Neural-network predictions for known or invented materials (not first-principles results).

According to ML-DFT-HSE06, AlIn₂AsS₂ (space group I4̄m2, No. 119) has an estimated lowest direct energy gap with spin–orbit effects of 1.30 eV.
According to ML-DFT-r2SCAN, Ta₅Be₂Co₂₅Pd (space group Pm, No. 6) has a D_calc of 11.0 g/cm³.
According to ML-r2SCAN+rVV10 shifted to the HSE06 gap, Mg₃PuI₈ (space group R3̄m, No. 166) has a c-axis refractive index at 589 nm of 2.04.
According to ML-r2SCAN shifted to the HSE06 gap, Ba(SCN)2 (space group C2/c) has a V_d of 25.7.
At the ML-DFT-r2SCAN level, Sr2Pt4CuAs3 (space group P-4m2) shows an interband imaginary permittivity ε″ at 2 eV of 14.8.
At the ML-r2SCAN+U level, Ca₄WTiIr₂O₁₂ (space group P1̄, No. 2) shows a magnetic polarization J of 0.006 T.
At the ML-DFT-r2SCAN level, AgMg (space group I4₁/amd, No. 141) shows an interband imaginary permittivity ε″ at 1 eV of 16.9.
According to ML-DFT-r2SCAN, LaAu3Al4 (space group P4/mmm) has an interband imaginary permittivity ε″ at 2 eV of 9.2.
At the ML-DFT-r2SCAN level, ScRhCoP2 (space group I-4m2) shows a real part of the dielectric function at 633 nm of 1.7.
At the ML-DFT-r2SCAN level, Fe3Si2Sn4Bi3 (space group P21/m) shows a cohesive energy E_c including the spin-orbit interaction of 3.28 eV atom⁻¹.
At the ML-r2SCAN+rVV10 level, ZnSb₄(BH₃)₆S₇ (space group P1̄, No. 2) shows a C66 of 7.3 GPa.
At the ML-r2SCAN+rVV10 level, C₂₅H₂₀Cl₄O₈S₄Ge (space group I4̄, No. 82) shows an effective hole mass for density of states calculations of 12.9 m0.